Estimates from a network trained on simulations for possibly hypothetical materials

Compound; Symmetry; System; Method; Remark; Result
monoclinic TaNbS3; Cm; -; ML-r²SCAN; -; predicted VBM–CBM gap 0.03 eV
tetragonal Mg2PtBi; P4/mmm; -; ML-r²SCAN; -; bare plasma frequency ωpl 7.61 eV
trigonal La3Nb12Al2Ge19; P3m1; -; ML-r²SCAN; -; E_form -0.50 eV per atom
cubic NaBr; F-43m; -; ML-r²SCAN+rVV10; -; electron effective mass 0.38 m_e
tetragonal YCr2Ge3N3O3; P4; -; ML-r²SCAN+U; -; bulk modulus K 101 GPa
Tl2Sc4N3; P-3m1; (02-21) surface; ML-r²SCAN; -; surface energy γ 1.08 J m-2
CsNaCdCl4; P21/m; -; ML-r²SCAN+rVV10; -; hole effective mass mh* 1.95 m_e
tetragonal Sr2ZrO4; P4_2/ncm; -; ML-r²SCAN; without LO-TO splitting; highest phonon wavenumber at q = 0 (without LO–TO splitting) 763 1/cm
monoclinic Th3OsSb2; C2/m; -; ML-HSE06; -; predicted VBM–CBM gap 0.00 eV
GaAs/Ga0.25Al0.75As heterojunction grown on InP(001); -; -; ML-HSE06 + SOC; this method failed a lab check; band offset VBM(GaAs) − VBM(Al0.75Ga0.25As) 0.43 eV
Sc4Hf3O12; P-1; -; ML-r²SCAN; -; isotopically pure average lattice thermal conductivity at 300 K (r2SCAN, BTE) 3.22 W/m-K
(20-1)-oriented monoclinic PSSe surface; C2/m; from the bulk band edges; ML-HSE06; -; ionization energy 5.29 eV
triclinic Rb3CuO3; P-1; Rb_{Cu}; ML-r²SCAN with HSE06 band edges; further charges may be stable; transition level ε(+/0) measured from the VBM 0.97 eV
tetragonal MgHfN2; I4_1/amd; O_{N}; an ML model of the study of a defect (r²SCAN, against HSE06's band edges); further charges may be stable; mid-gap defect formation energy in the most favourable chemical-potential limit -0.71 eV
GaSb/AlSb0.625As0.375 heterojunction grown on InP(001); -; -; ML-HSE06 + SOC; this method failed a lab check; band offset VBM(GaSb) − VBM(AlAs0.375Sb0.625) 0.79 eV
Lu on O-terminated diamond(111); -; -; ML-r²SCAN; -; interfacial energy σ -7.06 J m-2